Surrogate-model predictions for real and hypothetical materials (not first-principles results)

Calculations on Nd(OH)2Cl [Pnma] with ML-r²SCAN yield an effective hole mass of 1.9 m0.
With ML-r²SCAN, we obtain for Ca3MgTe4 [R-3m] an effective hole mass of 0.6 m0.
Calculations on BaMg6Ti6Be2O21 [P21/c] with ML-r²SCAN yield an effective hole mass of 6 m0.
Calculations on Sc3InTe6 [Pnnm] with ML-r2SCAN+rVV10, averaged at 300 K yield a direction-averaged hole mass of 0.5 m0.
Calculations on Rb2BaBe2F8 [R-3m] with ML-r2SCAN+rVV10 yield an effective hole mass of 14 m0.
Calculations on TlNd(CS3)2 [C2/c] with ML-r²SCAN yield an effective hole mass of 2.1 m0.
With ML-r2SCAN+rVV10, we obtain for Ga2PoSe2 [I4_1md] an effective hole mass of 1.2 m0.
With ML-r2SCAN+rVV10, we obtain for Cs2RbKI4 [P2/m] an effective hole mass of 2.7 m0.
Calculations on Sr5P2O2 [Fmmm] with ML-r2SCAN+rVV10 yield an effective hole mass of 0.9 m0.
With ML-r2SCAN+rVV10, we obtain for ordered Hf0.5Zr0.5Cl4 [P2] an effective hole mass of 5 m0.
Calculations on Cs2SnAsH [P2_1/m] with ML-r2SCAN+rVV10 yield an effective hole mass of 0.7 m0.
With ML-r2SCAN+rVV10, we obtain for CdCO3·H2O [C2/c] an effective hole mass of 5 m0.